Surrogate-model predictions

Be(10-11) grown on rhombohedral Ga2O3(01-12) by surrogate r2SCAN+rVV10 (remark: this method failed a lab check: work of separation) => work of separation 2.45 J/m²
C2/m Ni3Sn4(001) on Pm-3m SrZrO3(110) by surrogate r2SCAN+rVV10 (remark: this method failed a lab check: work of separation) => work of separation 1 J/m²
PrH2(111) grown on MgSb2O6(100) by surrogate r2SCAN+rVV10 (remark: this method failed a lab check: work of separation) => work of separation 3.11 J/m²
P42/mnm RuIn3(101) on Fm-3m SrCl2(110) by surrogate r2SCAN+rVV10 => work of separation 0.56 J/m²
Pnma HfSi(001) on R-3m KBiS2(11-20) by surrogate r2SCAN+rVV10 (remark: this method failed a lab check: work of separation) => work of separation 1.19 J/m²
CuMnAs(100) grown on Pt(100) by surrogate r2SCAN+rVV10 => work of separation 4 J/m²
Pm-3m PdCu3(100) on I41/a BaMoO4(001) by surrogate r2SCAN+rVV10 (remark: this method failed a lab check: work of separation) => work of separation 0.83 J/m²
AlTi4N3(0001) grown on WB2(10-12) by surrogate r2SCAN+rVV10 => work of separation 5.12 J/m²
Pm-3m YPt3(100) on Fm-3m Rh2P(111) by surrogate r2SCAN+rVV10 => work of separation 3.17 J/m²
Pnma PdGe(011) on Pm-3m RuAl(110) by surrogate r2SCAN+rVV10 => work of separation 2.79 J/m²
VN(100) grown on Ta5B6(111) by surrogate r2SCAN+rVV10 => work of separation 2.47 J/m²
SrAg5(0001) grown on CsCuO(110) by surrogate r2SCAN+rVV10 (remark: this method failed a lab check: work of separation) => work of separation 0.39 J/m²
WSi2(101) grown on YCo5(11-21) by surrogate r2SCAN+rVV10 => work of separation 4.08 J/m²
MgCu2(111) grown on Mg2Sn(111) by surrogate r2SCAN+rVV10 (remark: this method failed a lab check: work of separation) => work of separation 2.27 J/m²
I4/mmm Sr4As2O(110) on Fm-3m ZrO2(110) by surrogate r2SCAN+rVV10 => work of separation 0.76 J/m²
Ta2C(0001) grown on GaAs(111)B by surrogate r2SCAN+rVV10 (remark: this method failed a lab check: work of separation) => work of separation 3.35 J/m²